Compound & Space group & Functional & Remark & Highest zone-center phonon [cm-1] \\
\hline
GeHfMg$_{3}$O$_{10}$Zn$_{3}$ & P$\bar{1}$ & ML-r2SCAN meta-GGA & without LO-TO splitting & 735 \\